Predictions of a model fitted to DFT for known or invented materials (not first-principles results)

* GaPd$_4$Si$_3$Sr$_2$ (space group P$\bar{4}$m2, No. 115), (113) surface plane: ML-DFT-r2SCAN adsorption energy of H by r2SCAN -0.39 eV
* CuCrIrO6 (space group Cm), (111) surface: ML-DFT-r2SCAN adsorption energy of O by r2SCAN 2.34 eV
* Bi$_2$IInS$_4$ (space group C2/m, No. 12), (20$\bar{3}$) surface plane: an ML model of the study of adsorption in HSE06 (starting from r2SCAN's structures) adsorption energy of H2O by HSE06 -0.54 eV
* Ca4SnSb3 (space group P3m1), (20-21) surface: ML-RPBE adsorption energy of H by RPBE -0.19 eV
* N$_4$PrTa$_2$U (space group Pnma, No. 62), (101) surface plane: an ML model of the study of adsorption in HSE06+D4 (starting from r2SCAN's structures) adsorption energy of H by HSE06+D4 -1.21 eV
* IrSi$_9$ (space group R$\bar{3}$m, No. 166), (0001) surface plane: ML-RPBE adsorption energy of CH3 by RPBE -0.02 eV
* AgCuCdGeSe4 (space group I-4), (102) surface: ML-RPBE adsorption energy of H by RPBE 0.25 eV
* ZrNbGa (space group P63/mmc), (10-10) surface: an ML model of the study of adsorption in HSE06 (starting from r2SCAN+rVV10's structures) adsorption energy of S by HSE06 -3.63 eV